ML estimates for known or invented materials.

monoclinic intermetallic Sc3Al8Zn16Rh12 in Cm | ML-r2SCAN | Young's modulus: 159 GPa
CaCr2F12 in C2/c | ML-r²SCAN+U+rVV10 | Young's modulus: 25 GPa
triclinic intermetallic MnPd4Au2 in P1 | ML-r2SCAN | Young's modulus: 128 GPa
cubic intermetallic Ba2Ca6Ni in Fm-3m | ML-r2SCAN | Young's modulus: 20 GPa
trigonal scandium oxide (Sc3O4) in P-3m1 | ML-r²SCAN+rVV10 | Young's modulus: 133 GPa
Al2O2NCl5 in P-1 | ML-r²SCAN+rVV10 | Young's modulus: 19 GPa
orthorhombic cobalt aluminum boride (CoAlB4) in Cmmm | ML-r2SCAN | Young's modulus: 340 GPa
orthorhombic nickel cobalt boride (Ni15CoB16) in Pmm2 | ML-r2SCAN | Young's modulus: 322 GPa